ML estimates for materials that may not exist (not simulated directly)

## Rb3MgNi2F9 in P-3m1, No. 164
ML-HSE results
predicted band gap: 6.59 eV

## MgRuSe4 in Pna21, No. 33
ML-HSEsol results
predicted band gap: 1.37 eV

## C2H7IN6 in Pna21, No. 33
ML-HSE results
predicted band gap: 4.58 eV

## Ni4ZnGa3 in Im-3m, No. 229
ML-HSE results
predicted band gap: 0.00 eV

## Ag2AsO4 in P-1
ML-HSE results
predicted band gap: 1.21 eV

## ZnNiMnF6 in C2/m
ML-HSE results
predicted band gap: 4.68 eV

## CdAu2SiS4 in P-4, No. 81
ML-G0W0 with spin-orbit coupling results
predicted band gap: 3.02 eV

## LiTa3Ir4Sb4 in I-42m, No. 121
ML-HSE results
predicted band gap: 1.42 eV

## TaNbO5 in C2, No. 5
ML-G0W0 with spin-orbit coupling results
predicted band gap: 4.08 eV

## Tl3In3BIr5Se15 in P-1, No. 2
ML-HSE results
predicted band gap: 1.27 eV

## Sm2O2(O2) in C2/m, No. 12
ML-HSE results
remark: 4f levels left out
predicted band gap: 5.45 eV

## AcBiO2Te in Cmcm
ML-HSE results
predicted band gap: 2.08 eV